Formula, Symmetry, Theory, Predicted energy band gap [eV]
Al2 S4 V1, C2/m, ML-DD-r2SCANH with spin-orbit coupling, 2.24
As1 O6 Rb1 U1, C2/c, ML-HSE06 hybrid DFT, 4.38
Mo1 N3 Na3, C2/m, ML-HSE06 hybrid DFT, 2.49
K35Rb7Li5AgTe24, P21/c, ML-HSE06 hybrid DFT, 2.57